ML estimates for known or invented materials:

With ML-DFT-r2SCAN, we obtain for Ti2BeAl (P4/mmm) a modulus of rigidity (G) of 69 GPa. With ML-DFT-r2SCAN, we obtain for orthorhombic AuCaLaSTe2 (Cmcm, orthorhombic) a modulus of rigidity (G) of 22.2 GPa. Calculations on Hf on Sc's site in Ag2InScO4 (P-1) with ML-DFT-HSE06 (remark: further charges may be stable) yield a (+1/0) level relative to the valence band maximum of 2.21 eV. Calculations on amorphous Si0.84Al0.16O0.75N0.78 with ML-r2SCAN+rVV10 (remark: a learned potential made the glass) yield a modulus of elasticity of 171 GPa. With ML-DFT-r2SCAN, we obtain for orthorhombic Ga2W (Cmcm, orthorhombic) a ρ(300 K) of 30.8 μΩ-cm. Calculations on amorphous Si95Y5 oxynitride with 36% N with an ML model of a learned potential yield a mass density ρm of 2.73 g/cm³. With ML-DFT-HSE06, we obtain for HfSn3O8 (Pc) an ε∞ of 4.00. With ML-DFT-PBEsol, we obtain for the (114) surface plane of tetragonal BaBi2Cd (I4/mmm, tetragonal) an electron work function of 3.49 eV. Calculations on monoclinic Na3O6Rh2Tl (C2/m, monoclinic) with ML-DFT-r2SCAN (remark: without LO-TO splitting) yield a highest optical phonon frequency at Γ of 535 cm-1. With ML-DFT-r2SCAN, we obtain for a crystalline Ag/a-SiO2 gate stack (remark: a learned potential made the glass) a W_sep (unrelaxed) of 0.11 J/m². With ML-DFT-r2SCAN, we obtain for tetragonal Al5Mn7Ni4 (P4mm, tetragonal) a predicted bandgap energy of 0.00 eV. Calculations on triclinic C16H15NO2 (P1, triclinic) (carriers: electrons) with ML-HSE06 with spin-orbit coupling where it matters, over all directions yield a me* of 5.8 m_e.